Estimated by a model fitted to DFT

{"compound": "monoclinic ZrTe3(001)/PbFCl-type BaHCl(001) junction", "method": "ML-estimated r2SCAN+rVV10", "remark": "this method failed a lab check: work of separation", "work of separation [J/m²]": 0.2}
{"compound": "fcc Al(110)/β-WP2(111) junction", "method": "ML-estimated r2SCAN+rVV10", "work of separation [J/m²]": 2.3}
{"compound": "CrB-type NiB(010)/cubic PrB6(111) junction", "method": "ML-estimated r2SCAN+rVV10", "work of separation [J/m²]": 2}
{"compound": "In(101) on a Ta-terminated TaN(0001) (ε-TaN type) substrate", "method": "ML-estimated r2SCAN+rVV10", "remark": "this method has passed no lab check, and failed one on pairs that react", "work of separation [J/m²]": 3.5}
{"compound": "fcc Ag(111)/tetragonal MnIr(101) junction", "method": "ML-estimated r2SCAN+rVV10", "work of separation [J/m²]": 2.7}
{"compound": "C15 ZrW2(110)/rhombohedral Ti5Al2C3(0001) junction", "method": "ML-estimated r2SCAN+rVV10", "work of separation [J/m²]": 4.5}
{"compound": "hexagonal ZnO(0001)A/hexagonal GaN(0001)B junction", "method": "ML-estimated r2SCAN+rVV10", "work of separation [J/m²]": 5.2}
{"compound": "hexagonal PtSn(10-10)/monoclinic Co2Al9(101) junction", "method": "ML-estimated r2SCAN+rVV10", "work of separation [J/m²]": 2.3}
{"compound": "Fm-3m Ni(110) on I4/mcm W5Si3(100)", "method": "ML-estimated r2SCAN+rVV10", "work of separation [J/m²]": 3.7}
{"compound": "P63/mmc Pm(0001) on Fddd TiSi2(001)", "method": "ML-estimated r2SCAN+rVV10", "work of separation [J/m²]": 2.9}
{"compound": "ferroelectric orthorhombic ZrO2(100)/aragonite-type NdBO3(101) junction", "method": "ML-estimated r2SCAN+rVV10", "work of separation [J/m²]": 1.7}
{"compound": "α-V3S(100)/orthorhombic Zn2SnO4(100) [spinel (110)] junction", "method": "ML-estimated r2SCAN+rVV10", "remark": "this method failed a lab check: work of separation", "work of separation [J/m²]": 2.8}
{"compound": "Pt3Sn(111) on BN(0001) (layered boron nitride structure)", "method": "ML-estimated r2SCAN+rVV10", "remark": "this method failed its lab check", "work of separation [J/m²]": 0.4}
{"compound": "cubic RuAl(111)/hexagonal Zr5Al3C(0001) junction", "method": "ML-estimated r2SCAN+rVV10", "work of separation [J/m²]": 5}
{"compound": "cubic TaN(100)/cubic HoTl(110) junction", "method": "ML-estimated r2SCAN+rVV10", "work of separation [J/m²]": 2.1}
{"compound": "orthorhombic Ru2Si(010)/Heusler Co2MnSn(110) junction", "method": "ML-estimated r2SCAN+rVV10", "work of separation [J/m²]": 4.2}
{"compound": "cubic ZrC(100)/cubic LaP(100) junction", "method": "ML-estimated r2SCAN+rVV10", "remark": "this method failed a lab check: work of separation", "work of separation [J/m²]": 1}
{"compound": "hexagonal MoS2(0001)/tetragonal Bi2O2Se(101) junction", "method": "ML-estimated r2SCAN+rVV10", "work of separation [J/m²]": 0.4}
{"compound": "B2 YAg(110)/rhombohedral BaTiF6(01-12) junction", "method": "ML-estimated r2SCAN+rVV10", "remark": "this method failed a lab check: work of separation", "work of separation [J/m²]": 1.3}
{"compound": "Pm-3n Nb3Pt(111) on R-3m Sb2Te3(0001)", "method": "ML-estimated r2SCAN+rVV10", "remark": "this method failed a lab check: work of separation", "work of separation [J/m²]": 2.8}
{"compound": "Pbcn CaNb2O6(100) on I-42m Ag2ZnSnS4(001)", "method": "ML-estimated r2SCAN+rVV10", "work of separation [J/m²]": 1.3}
{"compound": "tetragonal Ta2Ni(101)/fluorite-type NiSi2(111) junction", "method": "ML-estimated r2SCAN+rVV10", "work of separation [J/m²]": 4.2}
{"compound": "I-4 Ti3Ge(101) on Pnma Ni2Ge(001)", "method": "ML-estimated r2SCAN+rVV10", "work of separation [J/m²]": 4.2}
{"compound": "bcc K(100)/cubic TiIr3(100) junction", "method": "ML-estimated r2SCAN+rVV10", "work of separation [J/m²]": 1.6}